Machine-learning estimates, not calculations

[ML-estimated r2SCAN+rVV10] Immm RbO(011)/R-3m B6P(10-11) interface: work per unit area to separate the interface into two free surfaces = 0.6 J/m²
[ML-estimated r2SCAN+rVV10] Pbca HfO2(011)/R-3 ZnSnF6(01-12) interface: work per unit area to separate the interface into two free surfaces = 1 J/m²
[ML-estimated r2SCAN+rVV10] P4_2/mnm IrO2(110)/P4_2/mnm TiO2(100) interface (remark: this method failed a lab check: work of separation): work per unit area to separate the interface into two free surfaces = 1.1 J/m²
[ML-estimated r2SCAN+rVV10] Pm-3m Ni3Si(111)/Cmc2_1 Mg2PN3(100) interface (remark: this method failed a lab check: work of separation): work per unit area to separate the interface into two free surfaces = 1.5 J/m²
[ML-estimated r2SCAN+rVV10] Cmcm DyCl3(010)/P2_1/m Bi2In4S9(100) interface: work per unit area to separate the interface into two free surfaces = 0.2 J/m²
[ML-estimated r2SCAN+rVV10] Pmn21 Ag3PS4(010) on R-3m RbNdSe2(0001): work per unit area to separate the interface into two free surfaces = 0.4 J/m²
[ML-estimated r2SCAN+rVV10] I-43m Pd16S7(110)/P-3m1 Ag2F(01-11) interface: work per unit area to separate the interface into two free surfaces = 1.8 J/m²
[ML-estimated r2SCAN+rVV10] Pm-3m Sc3InN(110) on P-3m1 HfS2(0001) (remark: this method failed a lab check: work of separation): work per unit area to separate the interface into two free surfaces = 1.6 J/m²
[ML-estimated r2SCAN+rVV10] I-42m Cu2ZnSiTe4(110) on Fd-3m Ge(110): work per unit area to separate the interface into two free surfaces = 1.1 J/m²
[ML-estimated r2SCAN+rVV10] C2/m Ga4GeO8(20-1)/F-43m AlSb(111)B interface: work per unit area to separate the interface into two free surfaces = 0.9 J/m²
[ML-estimated r2SCAN+rVV10] I4/mmm MoSi2(001)/I-42m Cu2HgSiTe4(001) interface (remark: this method failed a lab check: work of separation): work per unit area to separate the interface into two free surfaces = 1.2 J/m²
[ML-estimated r2SCAN+rVV10] Im-3m Cs(100) on Pm-3m HoMg(100): work per unit area to separate the interface into two free surfaces = 0.6 J/m²